ML-r²SCAN predicts that a PtIn2 contact on 4H-SiC(0001) has an interface energy of 1.8 J/m².

ML-r²SCAN gives a Sc3In contact on O-terminated diamond(100) an interface energy of -6.8 J/m².

ML-r²SCAN predicts that a PtSn2 contact on InAlAs2(001) has an interface energy of 0.8 J/m².

ML-r²SCAN predicts that HfRh3 on AlGaN2(10-10) has an interface energy of 1.6 J/m².

ML-r²SCAN predicts that a PdSi contact on c-BN(110) has an interface energy of 3.6 J/m².

ML-r²SCAN gives a LaPt2 contact on CdSe(0001) an interface energy of -0.4 J/m².

ML-r²SCAN gives a ZrCr2 contact on ZnTe(001) an interface energy of 0.4 J/m².

ML-r²SCAN predicts that a TiZn3 contact on Si(100), with Li segregated at the interface has an interface energy of 0.6 J/m².